Surrogate-model predictions

θ-Al2O3, interstitial F atom adjacent to As substituting for Al / ML-HSE06 (remark: shallow levels aren't counted) / +2/+1 charge-state transition energy above the VBM: 0.08 eV
SiC, Ta_C-V_C pair, q = +2, 4H / ML-predicted HSE06 / long-range migration barrier: 5.52 eV
polar orthorhombic HfO2, W on Hf's site next to interstitial Ni / surrogate HSE06 / binding energy for W_Hf(+2) + Ni_i(+1) → W_Hf–Ni_i(+3): 0 eV
monoclinic ZrO2, As on O's site next to Ge on Zr's site / ML-HSE06 / neutral binding energy: 1.51 eV